Crystal	Theory	Remark	Result
BaHfxGe1−xO3 (x = 0.75)/LaInO3 heterojunction grown on Sr0.5Pb0.5SnO3(001)	an ML model of a dielectric-dependent hybrid+SOC	this method failed a lab check	valence band offset Ev(BaHf0.75Ge0.25O3) − Ev(LaInO3) -0.50 eV
AgTaO3/K0.5Ag0.5Ta0.25Sb0.75O3 on SrGeO3(001)	an ML model of a dielectric-dependent hybrid+SOC	this method failed a lab check	valence band offset Ev(AgTaO3) − Ev(K0.5Ag0.5Ta0.25Sb0.75O3) 0.58 eV
LaAl0.5Y0.5O3/KTaO3 on SrTiO3(001)	an ML model of a dielectric-dependent hybrid+SOC	this method failed a lab check	valence band offset Ev(LaAl0.5Y0.5O3) − Ev(KTaO3) 0.09 eV
PbZrxTi1−xO3 (x = 0.25)/CaHfO3 heterojunction grown on NaNbO3(001)	an ML model of a dielectric-dependent hybrid+SOC	this method failed a lab check	valence band offset Ev(PbZr0.25Ti0.75O3) − Ev(CaHfO3) 1.43 eV
BaSn0.25Ti0.75O3/PbTiO3 on GdScO3(001)	an ML model of a dielectric-dependent hybrid+SOC	this method failed a lab check	valence band offset Ev(BaSn0.25Ti0.75O3) − Ev(PbTiO3) -1.20 eV
CaSnO3/NaSbO3 heterojunction grown on KTaO3(001)	an ML model of a dielectric-dependent hybrid+SOC	this method failed a lab check	valence band offset Ev(CaSnO3) − Ev(NaSbO3) -0.13 eV
LaxY1−xInO3 (x = 0.5)/LaScO3 heterojunction grown on SrHfO3(001)	an ML model of a dielectric-dependent hybrid+SOC	this method failed a lab check	valence band offset Ev(La0.5Y0.5InO3) − Ev(LaScO3) 0.14 eV
BiScO3/PbTiO3 heterojunction grown on NdGaO3(001)	an ML model of a dielectric-dependent hybrid+SOC	this method failed a lab check	valence band offset Ev(BiScO3) − Ev(PbTiO3) -0.19 eV
β-Al1.25Ga0.75O3/β-Al0.75In0.25GaO3 on β-Ga2O3(−201)	an ML model of a dielectric-dependent hybrid+SOC	this method failed a lab check	valence band offset Ev(β-Al1.25Ga0.75O3) − Ev(β-Al0.75In0.25GaO3) -0.33 eV
BiYO3/PbSnO3 heterojunction grown on Ba0.5Pb0.5TiO3(001)	an ML model of a dielectric-dependent hybrid+SOC	this method failed a lab check	valence band offset Ev(BiYO3) − Ev(PbSnO3) 0.56 eV
LaAlxY1−xO3 (x = 0.5)/KxAg1−xNbO3 (x = 0.5) heterojunction grown on NdGaO3(001)	an ML model of a dielectric-dependent hybrid+SOC	this method failed a lab check	valence band offset Ev(LaAl0.5Y0.5O3) − Ev(K0.5Ag0.5NbO3) -0.66 eV
β-(AlxGa1−x)2O3 (x = 0.75)/β-(AlxGa1−x)2O3 (x = 0.625) heterojunction grown on β-AlGaO3(−201)	an ML model of a dielectric-dependent hybrid+SOC	this method failed a lab check	valence band offset Ev(β-Al1.5Ga0.5O3) − Ev(β-Al1.25Ga0.75O3) -0.09 eV
LaxBi1−xLuO3 (x = 0.5)/PbTiO3 heterojunction grown on Sr0.5Pb0.5Zr0.5Sn0.5O3(001)	an ML model of a dielectric-dependent hybrid+SOC	this method failed a lab check	valence band offset Ev(La0.5Bi0.5LuO3) − Ev(PbTiO3) -0.18 eV
BaTiO3/LaAlxSc1−xO3 (x = 0.5) heterojunction grown on LaSc0.5Lu0.5O3(001)	an ML model of a dielectric-dependent hybrid+SOC	this method failed a lab check	valence band offset Ev(BaTiO3) − Ev(LaAl0.5Sc0.5O3) 0.36 eV
β-AlGaO3/β-(AlxGa1−x)2O3 (x = 0.75) heterojunction grown on β-Ga2O3(001)	an ML model of a dielectric-dependent hybrid+SOC	this method failed a lab check	valence band offset Ev(β-AlGaO3) − Ev(β-Al1.5Ga0.5O3) 0.17 eV
SrSnO3/Ba0.5Sr0.5Zr0.75Sn0.25O3 heterojunction grown on KTaO3(001)	an ML model of a dielectric-dependent hybrid+SOC	this method failed a lab check	valence band offset Ev(SrSnO3) − Ev(Ba0.5Sr0.5Zr0.75Sn0.25O3) -0.19 eV
KTaO3/NaSbO3 heterojunction grown on CaTiO3(001)	an ML model of a dielectric-dependent hybrid+SOC	this method failed a lab check	valence band offset Ev(KTaO3) − Ev(NaSbO3) 0.76 eV
β-Ga2O3/β-Al0.5In0.5GaO3 on β-AlGaO3(010)	an ML model of a dielectric-dependent hybrid+SOC	this method failed a lab check	valence band offset Ev(β-Ga2O3) − Ev(β-Al0.5In0.5GaO3) -0.29 eV
SrSnO3/KTaO3 heterojunction grown on BaZr0.75Ti0.25O3(001)	an ML model of a dielectric-dependent hybrid+SOC	this method failed a lab check	valence band offset Ev(SrSnO3) − Ev(KTaO3) -0.55 eV
β-Al1.25In0.5Ga0.25O3/β-Al1.25In0.25Ga0.5O3 heterojunction grown on β-AlGaO3(010)	an ML model of a dielectric-dependent hybrid+SOC	this method failed a lab check	valence band offset Ev(β-Al1.25In0.5Ga0.25O3) − Ev(β-Al1.25In0.25Ga0.5O3) 0.05 eV
BaxCa1−xHfO3 (x = 0.5)/SrSnO3 heterojunction grown on KNbO3(001)	an ML model of a dielectric-dependent hybrid+SOC	this method failed a lab check	valence band offset Ev(Ba0.5Ca0.5HfO3) − Ev(SrSnO3) 0.28 eV
KNbO3/BaxPb1−xTiO3 (x = 0.5) heterojunction grown on SrTiO3(001)	an ML model of a dielectric-dependent hybrid+SOC	this method failed a lab check	valence band offset Ev(KNbO3) − Ev(Ba0.5Pb0.5TiO3) -1.03 eV
KTaxNb1−xO3 (x = 0.5)/SrxPb1−xTiO3 (x = 0.5) heterojunction grown on SrTiO3(001)	an ML model of a dielectric-dependent hybrid+SOC	this method failed a lab check	valence band offset Ev(KTa0.5Nb0.5O3) − Ev(Sr0.5Pb0.5TiO3) -1.22 eV
PbTiO3/NaTaxNb1−xO3 (x = 0.5) heterojunction grown on KTaO3(001)	an ML model of a dielectric-dependent hybrid+SOC	this method failed a lab check	valence band offset Ev(PbTiO3) − Ev(NaTa0.5Nb0.5O3) 1.10 eV
LaAlxSc1−xO3 (x = 0.25)/PbSnO3 heterojunction grown on KNbO3(001)	an ML model of a dielectric-dependent hybrid+SOC	this method failed a lab check	valence band offset Ev(LaAl0.25Sc0.75O3) − Ev(PbSnO3) -0.50 eV
KNbO3/YLuO3 heterojunction grown on PbHfO3(001)	an ML model of a dielectric-dependent hybrid+SOC	this method failed a lab check	valence band offset Ev(KNbO3) − Ev(YLuO3) 0.06 eV
PbHfO3/LaAlxSc1−xO3 (x = 0.5) heterojunction grown on PbZrO3(001)	an ML model of a dielectric-dependent hybrid+SOC	this method failed a lab check	valence band offset Ev(PbHfO3) − Ev(LaAl0.5Sc0.5O3) 0.77 eV
LaGa0.75Sc0.25O3/LaAlO3 on SrTiO3(001)	an ML model of a dielectric-dependent hybrid+SOC	this method failed a lab check	valence band offset Ev(LaGa0.75Sc0.25O3) − Ev(LaAlO3) -0.10 eV
LaScO3/NaSbO3 heterojunction grown on Ba0.5Sr0.5TiO3(001)	an ML model of a dielectric-dependent hybrid+SOC	this method failed a lab check	valence band offset Ev(LaScO3) − Ev(NaSbO3) 0.66 eV
Ba0.5Ca0.5Sn0.5Ti0.5O3/BiGaxSc1−xO3 (x = 0.25) heterojunction grown on KTaO3(001)	an ML model of a dielectric-dependent hybrid+SOC	this method failed a lab check	valence band offset Ev(Ba0.5Ca0.5Sn0.5Ti0.5O3) − Ev(BiGa0.25Sc0.75O3) -1.32 eV
SrZrO3/Ba0.5Ca0.5Sn0.75Ti0.25O3 heterojunction grown on KTaO3(001)	an ML model of a dielectric-dependent hybrid+SOC	this method failed a lab check	valence band offset Ev(SrZrO3) − Ev(Ba0.5Ca0.5Sn0.75Ti0.25O3) 0.02 eV
β-(InxGa1−x)2O3 (x = 0.125)/β-Al1.25In0.5Ga0.25O3 heterojunction grown on β-AlGaO3(010)	an ML model of a dielectric-dependent hybrid+SOC	this method failed a lab check	valence band offset Ev(β-In0.25Ga1.75O3) − Ev(β-Al1.25In0.5Ga0.25O3) 0.11 eV